α-CaN2Si, substitutional sulfur impurity at the nitrogen site, in the growth that favours it most | ML-r2SCAN with HSE06 band edges (remark: further charges may be stable) | formation energy for EF in the middle of the band gap: 2.9 eV
Pb3CdS4 (space group Pm-3m) | ML-HSE06 | predicted VBM–CBM gap: 0.1 eV
Hf3O8Sc3 (space group P-6) | ML-r2SCAN | bulk modulus B: 187 GPa
AgGeLiO2 (space group I-4), substitutional nitrogen impurity at the oxygen site, in the growth that favours it most | ML-r2SCAN with HSE06 band edges (remark: further charges may be stable) | formation energy for EF in the middle of the band gap: 2.5 eV
a-S49Ge36Ga15 | ML-r2SCAN+D3 (remark: a learned potential made the glass) | formation energy per atom (ΔEf): -0.3 eV atom⁻¹
RbK2BO3 (space group Pmmn), K on Rb's site, in the growth that favours it most | ML-r2SCAN with HSE06 band edges (remark: further charges may be stable) | formation energy for EF in the middle of the band gap: -0.2 eV
LiSi6W3 (space group P4/nmm) | ML-r2SCAN+rVV10 | bulk modulus B: 145 GPa
Hf3O16Si4Zr (space group P-4m2) | ML-r2SCAN | modulus of rigidity: 114 GPa
Ni2CuAl3 (space group P-3m1), neutral Cu vacancy, Cu-rich | ML-r2SCAN | defect formation enthalpy ΔHf: 0.1 eV
Pd, dilute Mo dopant | ML-r2SCAN | enthalpy of solution from the pure element: -0.7 eV
a-WO3-SiO2-MgO-La2O3 (molar ratio 51.3:32.5:11.5:4.7) | ML-r2SCAN with HSE06's shift (remark: a learned potential made the glass; this method failed a lab check) | predicted optical band gap Eg from the Tauc plot: 4.4 eV
monoclinic Ta2O5(100) on an orthorhombic BaZnF4(110) substrate | ML-r2SCAN+rVV10 (remark: this method failed a lab check) | work of separation: 1.2 J/m2
F6SnTi (space group I4/m), (100) surface plane | ML-r2SCAN | VBM depth below vacuum: 7.9 eV
In4O12Pb3 (space group P-1) | ML-HSE06 | predicted VBM–CBM gap: 1.3 eV
CFe2InMn (space group C2/m) | ML-r2SCAN (remark: without LO-TO splitting) | maximum zone-center phonon frequency (no LO-TO splitting): 674 cm-1
Pm-3m ErMg(110) on P2/c YTaO4(001), fit 2 | ML-r2SCAN+rVV10 with HSE06 band edges (remark: this method failed a lab check; 4f levels left out) | Schottky barrier height for electrons: 0.8 eV
Al3BiSb4Zn2 (space group R3m), (11-20) surface plane | ML-r2SCAN+rVV10 | surface energy: 0.6 J/m2
PdSiY (space group Pmmn), (001) surface plane | ML-r2SCAN | DFT-r2SCAN adsorption energy of atomic hydrogen: -0.6 eV
AlAsMgSe (space group R3m) | ML-r2SCAN | predicted VBM–CBM gap: 2.4 eV
amorphous Al89Nb11 oxide | ML-r2SCAN with HSE06's shift (remark: a learned potential made the glass; this method failed a lab check) | predicted optical band gap Eg from the Tauc plot: 4.5 eV
As3LaMg6N3Y (space group P6_3/mmc) | ML-r2SCAN | formation enthalpy: -1.1 eV atom⁻¹
Zr6AuGa (space group Pm-3) | ML-r2SCAN | formation enthalpy: -0.4 eV atom⁻¹
a-ZnO-WO3-SnO2-In2O3 (molar ratio 36.6:29:26.9:7.5) | ML-r2SCAN+rVV10 (remark: a learned potential made the glass) | modulus of elasticity in tension: 82 GPa
La2PdRuSi4 (space group Pnnm) | ML-r2SCAN+rVV10 | formation enthalpy: -0.9 eV atom⁻¹
cubic Ba2MgWO6(100) on a tetragonal K2HgO2(001) substrate | ML-r2SCAN+rVV10 (remark: this method failed a lab check) | work of separation: 1.8 J/m2
F6PbRb2 (space group Fm-3m), interstitial fluorine | ML-r2SCAN with HSE06 band edges (remark: further charges may be stable) | (+/0) CTL above the VBM: 1.3 eV
Cd3HgTe4 (space group P-43m) | ML-r2SCAN and r2SCAN+rVV10 | static relative permittivity: 13
Mn2O13P4 (space group P2_1/c) | ML-HSE06 | ion-clamped dielectric constant: 2.9
Be2Ge2As3P (space group C2), Sb on Ge's site | ML-r2SCAN with HSE06 band edges (remark: further charges may be stable) | (+/0) CTL above the VBM: 1.2 eV
BaMgO8Se2 (space group R-3) | ML-r2SCAN | hole effective mass mh*: 5 m_0
monolayer SnO on graphite | ML-r2SCAN+rVV10 | work of separation without relaxation: 0.2 J/m2
KLaNaNbO5 (space group P4/nmm), substitutional chlorine impurity at the oxygen site | ML-DD-RSH-CAM (remark: further charges may be stable) | (+/0) CTL above the VBM: 5.2 eV